# Machine-learning estimates for materials that may not exist (not simulated directly)

With ML-r²SCAN with HSE06 band edges, we obtain for an aluminum-for-zirconium substitution (Al$_{Zr}$) in cubic ZrOS (remark: further charges may be stable) a (0/-) level relative to the valence band maximum of 0.63 eV.
Calculations on the a-Al$_2$O$_3$/crystalline Ta$_3$TiC$_4$ interface with ML-r²SCAN (remark: a learned potential made the glass) yield a work of adhesion W$_{ad}$ for rigid separation of 1.30 J m-2.
Calculations on Te$_2$H$_{30}$Au$_5$Br$_{15}$N$_3$Cl$_{10}$ in P$\bar{1}$ with ML-r²SCAN+rVV10 yield a conduction-band effective mass of 2.44 mₑ.
With ML-r²SCAN+rVV10 with HSE06 band edges, we obtain for monolayer GeS on CuZn(110) (remark: this method failed a lab check) an electron Schottky barrier of 1.07 eV.
With ML-r²SCAN+rVV10, we obtain for a-Ta$_{19.3}$Al$_{12.1}$Ca$_{4.3}$O$_{51.4}$N$_{12.9}$ (remark: a learned potential made the glass) a ρ of 6.51 g/cm³.
With an ML model of a dielectric-dependent hybrid+SOC, we obtain for the interface of BaSnO$_3$ with K$_x$Na$_{1-x}$NbO$_3$ (x = 0.5) on AgNbO$_3$(001) (remark: this method failed a lab check) a hole barrier from BaSnO$_3$ into K$_{0.5}$Na$_{0.5}$NbO$_3$ of -0.51 eV.
Calculations on Fm-3m LaSe(100) on F-43m AlSb(100), fit 2 with ML-r²SCAN+rVV10 (remark: this method failed a lab check) yield an ideal work of separation of 1.23 J m-2.
With ML-HSE, we obtain for FeNbO$_4$(001) surface in C2/m (from the bulk band edges) an ionisation energy of 7.67 eV.